# Values estimated by a neural network for possibly hypothetical materials (not first-principles results)

ML-r²SCAN with HSE06 band edges run on Cu2GaBS4 (I-4), F on S's site, in the growth that favours it most (remark: further charges may be stable) finished: formation energy ΔEf with the Fermi level at the center of the bandgap = 2.10 eV
ML-HSE run on LiMg2AlS4 (I-42m), (001) surface, from the bulk band edges finished: IP = 7.30 eV
ML-r²SCAN with HSE06 band edges run on Er3Si5/GaN(10-10) Schottky contact (remark: this method failed a lab check; 4f levels left out) finished: Schottky barrier height for electrons = 0.66 eV
ML-r²SCAN+rVV10 run on a-GaWTe (atomic ratio Ga:W:Te = 6:6:88) (remark: a learned potential made the glass) finished: modulus of elasticity = 20.4 GPa